Surrogate-model predictions

Calculations on Cu3VS4(100) [P-43m] covered by ZrRh3(100) [Pm-3m] with estimated r²SCAN+rVV10 (remark: this method failed a lab check: work of separation) yield an interfacial work of separation of 2.09 J m-2.
Calculations on LaH2(111) [Fm-3m] covered by Co(111) [Fm-3m] with estimated r²SCAN+rVV10 yield an interfacial work of separation of 2.53 J m-2.
Calculations on Cu2CdSnS4(001) [I-42m] covered by YAg(100) [Pm-3m] with estimated r²SCAN+rVV10 (remark: this method failed a lab check: work of separation) yield an interfacial work of separation of 3.15 J m-2.
With estimated r²SCAN+rVV10, we obtain for TiIr3(100) [Pm-3m] covered by LaSn3(100) [Pm-3m] an interfacial work of separation of 3.68 J m-2.
With estimated r²SCAN+rVV10, we obtain for TaN(11-20) [P-6m2] covered by Ru2Si(010) [Pnma] an interfacial work of separation of 4.03 J m-2.
With estimated r²SCAN+rVV10, we obtain for R-3c CaCO3(10-11) on Pnma Li3PO4(110) an interfacial work of separation of 1.1 J m-2.
Calculations on Ba2TiO4(001) [P21/c] covered by RuGa2(111) [Fddd] with estimated r²SCAN+rVV10 yield an interfacial work of separation of 1.12 J m-2.
With estimated r²SCAN+rVV10, we obtain for Ba2ZrO4(110) [I4/mmm] covered by AgInSe2(101) [I-42d] an interfacial work of separation of 1.11 J m-2.
Calculations on a film of Al(111) on KTaO3(110) with estimated r²SCAN+rVV10 (remark: this method failed a lab check: a work of adhesion's change between two substrates) yield an interfacial work of separation of 1.06 J m-2.
With estimated r²SCAN+rVV10, we obtain for ZnTe(110) [F-43m] covered by TeO2(110) [P41212] an interfacial work of separation of 0.39 J m-2.
Calculations on P63/mmc Tc(10-10) on Pnma Pt2Ge3(100) with estimated r²SCAN+rVV10 yield an interfacial work of separation of 3.46 J m-2.
Calculations on a film of Zn(0001) on Ti2N(101) with estimated r²SCAN+rVV10 (remark: this method has passed no lab check, and failed one on pairs that react) yield an interfacial work of separation of 2.53 J m-2.
Calculations on SrTiN2(001) [P4/nmm] covered by MgGeAs2(001) [I-42d] with estimated r²SCAN+rVV10 yield an interfacial work of separation of 0.6 J m-2.
Calculations on TbTe(100) [Fm-3m] covered by Nb6C5(11-1) [C2/m] with estimated r²SCAN+rVV10 yield an interfacial work of separation of 1.71 J m-2.
With estimated r²SCAN+rVV10, we obtain for a film of Os(0001) on SnO2(110) (remark: this method failed a lab check: a work of adhesion's change between two substrates) an interfacial work of separation of 2.03 J m-2.
Calculations on Pt(100) [Fm-3m] covered by Zr(10-10) [P63/mmc] with estimated r²SCAN+rVV10 yield an interfacial work of separation of 6.32 J m-2.
Calculations on AgCd2GaS4(010) [Pmn21] covered by NiGe(011) [Pnma] with estimated r²SCAN+rVV10 (remark: this method failed a lab check: work of separation) yield an interfacial work of separation of 0.86 J m-2.
Calculations on RbH(110) [Fm-3m] covered by CoGe(110) [C2/m] with estimated r²SCAN+rVV10 (remark: this method failed a lab check: work of separation) yield an interfacial work of separation of 0.95 J m-2.
With estimated r²SCAN+rVV10, we obtain for CuAlSe2(110) [I-42d] covered by SrNbO3(100) [Pnma] (remark: this method failed a lab check: work of separation) an interfacial work of separation of 1.35 J m-2.
With estimated r²SCAN+rVV10, we obtain for Hf3AlN(021) [Cmcm] covered by Ti3InN(100) [Pm-3m] an interfacial work of separation of 3.74 J m-2.
Calculations on P6/mmm ThNi2(0001) on Fm-3m Xe(110) with estimated r²SCAN+rVV10 (remark: this method failed a lab check: work of separation) yield an interfacial work of separation of 0.26 J m-2.
Calculations on MgPSe3(0001) [R-3] covered by Co(111) [Fm-3m] with estimated r²SCAN+rVV10 (remark: this method failed a lab check: work of separation) yield an interfacial work of separation of 1.42 J m-2.
Calculations on C2/m Nb6C5(110) on P6/mmm YbSi2(11-20) with estimated r²SCAN+rVV10 yield an interfacial work of separation of 2.43 J m-2.
Calculations on GeO2(100) [P42/mnm] covered by YAlO3(100) [Pnma] with estimated r²SCAN+rVV10 yield an interfacial work of separation of 1.37 J m-2.
Calculations on Ru(0001) [P63/mmc] covered by Zr2Si(101) [I4/mcm] with estimated r²SCAN+rVV10 yield an interfacial work of separation of 4.31 J m-2.
With estimated r²SCAN+rVV10, we obtain for Zr3O(0001) [R-3c] covered by ScPd3(100) [Pm-3m] an interfacial work of separation of 4.52 J m-2.
Calculations on Li(110) on HfGeO4(112) (scheelite structure) with estimated r²SCAN+rVV10 (remark: this method failed a lab check: a work of adhesion's change between two substrates) yield an interfacial work of separation of 2.69 J m-2.
With estimated r²SCAN+rVV10, we obtain for Mg(10-10) [P63/mmc] covered by HoMg(110) [Pm-3m] an interfacial work of separation of 1.65 J m-2.
With estimated r²SCAN+rVV10, we obtain for P63/mmc Cd(0001) on P63/mcm Ti5Si3(10-10) an interfacial work of separation of 2.33 J m-2.
Calculations on KAs(001) [P212121] covered by Zr2Si(001) [I4/mcm] with estimated r²SCAN+rVV10 (remark: this method failed a lab check: work of separation) yield an interfacial work of separation of 2.16 J m-2.
With estimated r²SCAN+rVV10, we obtain for R-3m Pt2Te3(0001) on Fd-3m Fe3O4(111) an interfacial work of separation of 0.75 J m-2.
With estimated r²SCAN+rVV10, we obtain for LiOH(001) [P4/nmm] covered by VIr3(100) [Pm-3m] (remark: this method failed a lab check: work of separation) an interfacial work of separation of 0.83 J m-2.